Rough figures, taken from calculations and perturbed at random.

Based on approximate r2SCAN+rVV10 with HSE06 band edges, the electron barrier from the lower sheet into the upper for a CF/HfS2 van der Waals heterostructure is estimated at 0.30 eV.
What does approximate DFT-HSE06 give for the segregation energy (from the interior of Al0.25Ga0.75As) of manganese sitting on aluminum or gallium sites where the Al0.25Ga0.75As layer meets the underlying GaAs(001) (1.56×10¹⁴ atoms/cm²)? about -0.1 eV.
In approximate r2SCAN+rVV10 with HSE06 band edges, the valence offset (film less substrate) associated with rhombohedral Ba2NF (10-14)/orthorhombic LaScO3 (001) is 2.1 eV.
For As_N in AlN (aluminum nitride) (remark: As_N can rearrange into a lower defect), approximate DFT-HSE06 gives the transition level below conduction band (+1/0) as about 4.4 eV.
Q: What is the approximate r2SCAN+rVV10 with HSE06 band edges hole barrier from the lower sheet into the upper for a GaS/phosphorene van der Waals heterostructure (remark: this method failed a lab check: barrier for holes)? A: 0.99 eV.
Q: What is the approximate DFT-r2SCAN segregation energy per defect for a Σ3 (112) twin boundary in tungsten with silicon replacing the host atom at the spacious site? A: -0.53 eV.
Method: approximate r2SCAN+rVV10 with HSE06 band edges; property: electron barrier; structure: Cu (111)/GaTe monolayer (remark: this method failed a lab check: a barrier's change between two contacts, against spectra); value: 0.31 eV.
In this work, the electron barrier from the first layer into the second for the InAs/In0.1875Al0.8125As0.1875Sb0.8125 heterojunction grown on GaSb(001) at the approximate HSE06 + spin-orbit coupling level is about 1.48 eV.
